Estimates, from a fitted model

# ML-estimated Debye characteristic temperature [K]; ML-estimated room-temperature thermal conductivity [W/(m K)]; ML-estimated energy of formation [eV/at.]; ML-estimated volume per atom [Å³]
Tl₀.₁₁₆₃Cu₀.₃₄₈₈Ga₀.₄₃Ge₀.₅₆₅S₂: 277 1.2 -0.61 22
AlPt₂.₂₅Pd₀.₇₅: 294 32 -0.74 14.4
Mn1 Pd2 Si1: 263 23 -0.57 14.2
Ba₀.₅₂Pb₃Sr₀.₄₈: 128 11 -0.45 32
orthorhombic Ni1 Sb3 Y1 (#65): 249 13 -0.63 23
Cl1 O1 Sc1: 358 8 -3.34 17.9
trigonal Zr₀.₁₅Ge₁.₄₄Bi₁.₉₄Te₅ (#164): 160 0.67 -0.26 31
Mn1 O1 Se6 Y4: 249 1.5 -2.17 22